# Estimates from a network trained on simulations (not calculations)

[ML-r2SCAN] MnNi8Al2 [P-3]: product of bulk resistivity and mean free path (ρ0λ) along the optimal axis = 11.7 ×10⁻¹⁶ Ω m²
[ML-r2SCAN] Sr₃Ca₃Ga₂Ru [P3]: product of bulk resistivity and mean free path (ρ0λ) along the optimal axis = 31.1 ×10⁻¹⁶ Ω m²
[ML-r2SCAN] Sr₂InGa₃Al₄ [P4̄m2]: product of bulk resistivity and mean free path (ρ0λ) along the optimal axis = 19.0 ×10⁻¹⁶ Ω m²
[ML-r2SCAN] Rh₂Ni₅Cu [C222₁]: product of bulk resistivity and mean free path (ρ0λ) along the optimal axis = 8.2 ×10⁻¹⁶ Ω m²
[ML-r2SCAN] ZrFe₃B₂ [P6/mmm]: product of bulk resistivity and mean free path (ρ0λ) along the optimal axis = 8.8 ×10⁻¹⁶ Ω m²
[ML-r2SCAN] AuScO [P21/m]: product of bulk resistivity and mean free path (ρ0λ) along the optimal axis = 20.4 ×10⁻¹⁶ Ω m²
[ML-r2SCAN] Mo₂CoRh [Pmmm]: product of bulk resistivity and mean free path (ρ0λ) along the optimal axis = 7.7 ×10⁻¹⁶ Ω m²
[ML-r2SCAN] MgZn₂Ti₂ [I4/mmm]: product of bulk resistivity and mean free path (ρ0λ) along the optimal axis = 12.1 ×10⁻¹⁶ Ω m²